These calculated values have been blurred a little, so none is exact.

Going by approximate r²SCAN, the minimum segregation energy for a solid solution of calcium in silver at a temperature of 400 K should be about -0.64 eV.
Approximate r²SCAN puts the minimum segregation energy for a solid solution of thallium in copper at a temperature of 650 K at about -1.1 eV.
Next is a solid solution of nickel in copper at a temperature of 400 K, where approximate r²SCAN puts the minimum segregation energy at -0.1 eV.
In the case of Cu in Ta at 800 K, the minimum segregation energy from approximate r²SCAN is about -1.4 eV.
If you need the minimum segregation energy for a solid solution of sulfur in ruthenium at a temperature of 650 K, approximate r²SCAN gives -1.9 eV.
With exchange and correlation described by approximate r²SCAN, the minimum segregation energy for Cr in Ti at 450 K is about -0.28 eV.
